# ML estimates for possibly hypothetical materials (not calculations)

Ti$_{2}$MnNi$_{2}$Al$_{5}$ in P4/mbm by ML-r2SCAN → rigidity modulus 81 GPa
Rh(111) contact to ML SnS$_{2}$ by ML-r²SCAN+rVV10 → energy per unit area to separate the interface into unrelaxed slabs 3.2 J m-2
V$_{5}$O$_{12}$ in P4$_{2}$/n by ML-r²SCAN+U → estimated bandgap 0.5 eV
CaCu$_{2}$Cl$_{6}$ in P-1 by ML-r²SCAN+rVV10 → average electron effective mass 14 m₀
V solute in W at 850 K by ML-r2SCAN → grain boundary segregation free energy -0.2 eV
VZn in Pnma, (102) surface by ML-r2SCAN → specific surface energy 1.9 J m-2
a-Si$_{0.52}$Ti$_{0.4}$Mg$_{0.08}$O$_{1.92}$ by ML-r²SCAN with HSE06's shift (remark: a learned potential made the glass; this method failed a lab check) → estimated Tauc gap 4.5 eV
Be$_{2}$Al$_{7}$Ga$_{3}$Ag$_{6}$S$_{20}$ in P2$_{1}$/c by ML-r2SCAN → ΔE$_{f}$ -0.9 eV/atom
Ca$_{2}$ZnSnSe$_{5}$ in Cmc2$_{1}$ by ML-r2SCAN (remark: without LO-TO splitting) → highest phonon wavenumber at q = 0 (without LO–TO splitting) 271 cm^-1
YTa$_{5}$In$_{8}$ in F-43m by ML-r2SCAN → ΔE$_{f}$ 0.0 eV/atom
RuAl(111) [Pm-3m]/Ba$_{4}$As$_{2}$O(001) [I4/mmm] interface by ML-r²SCAN+rVV10 with HSE06 band edges (remark: this method failed a lab check) → n-type Schottky barrier height 0.1 eV
a-S$_{0.49}$Ge$_{0.41}$Si$_{0.06}$Sb$_{0.04}$ by ML-r²SCAN+D3 (remark: a learned potential made the glass) → ΔE$_{form}$ -0.2 eV/atom